Calculated results with some random noise added

formula, symmetry, system, functional, result
wurtzite GaN, P63mc, F on N's site next to Ge on Ga's site, approximate HSE06, binding energy (positive if they attract) (between neutral defects) 0.84 eV
HZO, Pc, "tungsten incorporated on the hafnium sublattice paired with aluminum incorporated on the zirconium sublattice (WHf–AlZr), ordered alloy", approximate HSE06, binding energy (positive if they attract) (Al_Zr(-1) + W_Hf(+1) → Al_Zr–W_Hf(0)) 0.25 eV
monoclinic hafnium oxide, P21/c, tungsten incorporated on the hafnium sublattice paired with lutetium incorporated on the hafnium sublattice (WHf–LuHf), approximate HSE06, binding energy (positive if they attract) (between neutral defects) 2.88 eV
4H-silicon carbide, -, missing carbon atom paired with arsenic incorporated on the silicon sublattice (VC–AsSi), approximate HSE06, binding energy (positive if they attract) (between neutral defects) 2.7 eV
wurtzite aluminum nitride, P63mc, zirconium incorporated on the aluminum sublattice paired with magnesium incorporated on the aluminum sublattice (ZrAl–MgAl), approximate HSE06, binding energy (positive if they attract) (Mg_Al(0) + Zr_Al(+1) → Mg_Al–Zr_Al(+1)) 0.24 eV
zincblende gallium arsenide, -, lithium interstitial paired with zinc incorporated on the gallium sublattice (Li(i)–Zn(Ga)), approximate HSE06, binding energy (positive if they attract) (Fermi level at mid-gap) 0.29 eV